Calculated results with some random noise added

When a substitutional Al impurity at the Zr site paired with a substitutional Y impurity at the Hf site (AlZr–YHf) in ordered Hf0.5Zr0.5O2 (No. 7) (an ordered alloy) is calculated with approximate HSE (remark: the host may rearrange around Al_Zr–Y_Hf(+1)), the donor level (+/0) above E_v is -0.03 eV.

We ran approximate HSE on C on O's site next to C on O's site in monoclinic HfO2 (P21/c) (remark: a level of C_O–C_O may be missing) and found that its double acceptor level (-/2-) above E_v is 4.42 eV.

When a substitutional C impurity at the N site paired with a substitutional O impurity at the N site (CN–ON) in wurtzite GaN (No. 186) is calculated with approximate HSE, the binding energy of the complex (neutral defects, positive = bound) is 3.17 eV.

We ran approximate HSE on a substitutional Ge impurity at the Al site paired with a substitutional Si impurity at the Al site (GeAl–SiAl) in corundum (Al2O3) and found that its binding energy of the complex (Fermi energy at the valence band edge, positive = bound) is -0.27 eV.